At the ML-r2SCAN+rVV10 level, FLa4RuSb (Cmcm) shows a hyperbolic bandwidth of 0.00 eV.

According to ML-r2SCAN, BaSrLa2Pt (P4/mmm) has a hyperbolic bandwidth of 0.00 eV.

According to ML-r2SCAN, Al4Au8Ba6Ni5 (R-3m) has a hyperbolic bandwidth of 0.00 eV.

According to ML-r2SCAN, AuLaPtY (Amm2) has a hyperbolic bandwidth of 0.00 eV.

According to ML-r2SCAN, AlPt8Sr2 (Amm2) has a hyperbolic bandwidth of 0.00 eV.

At the ML-r2SCAN+rVV10 level, IrSe3Sn (P2_1/m) shows a hyperbolic bandwidth of 0.00 eV.

At the ML-r2SCAN level, Mn2Ge8Bi3Ir5 (R-3m) shows a hyperbolic bandwidth of 0.00 eV.

According to ML-r2SCAN+rVV10, Pd5SnTe2 (I4/mmm) has a hyperbolic bandwidth of 0.00 eV.